Estimated by a model fitted to DFT

## AlB$_{2}$(0001) (P6/mmm) grown on GaP(111)A (F-43m)
ML-estimated r2SCAN+rVV10 results
remark: this method failed a lab check: work of separation
ideal work of separation: 1.63 J m⁻²

## Mo(110) on BaNiO3(10-10)
ML-estimated r2SCAN+rVV10 results
remark: this method failed a lab check: work of separation
ideal work of separation: 2.15 J m⁻²

## Ir$_{3}$Si(001) (I4/mcm) grown on CaTiO$_{3}$(010) (Pnma)
ML-estimated r2SCAN+rVV10 results
remark: this method failed a lab check: work of separation
ideal work of separation: 2.46 J m⁻²

## Fe2B(001) on K2PtCl4(001)
ML-estimated r2SCAN+rVV10 results
remark: this method failed a lab check: work of separation
ideal work of separation: 0.15 J m⁻²

## Co$_{2}$Al$_{9}$(001) (P2$_{1}$/c) grown on RbO(001) (Immm)
ML-estimated r2SCAN+rVV10 results
remark: this method failed a lab check: work of separation
ideal work of separation: 0.3 J m⁻²

## SrGa2Te4(010) on Rb2PtCl6(111)
ML-estimated r2SCAN+rVV10 results
ideal work of separation: 0.39 J m⁻²

## WN(0001) (P-6m2) grown on TiSe(10-10) (P6$_{3}$/mmc)
ML-estimated r2SCAN+rVV10 results
ideal work of separation: 3.25 J m⁻²

## ErMg(111) (Pm-3m) grown on WN(10-10) (P-6m2)
ML-estimated r2SCAN+rVV10 results
ideal work of separation: 3.1 J m⁻²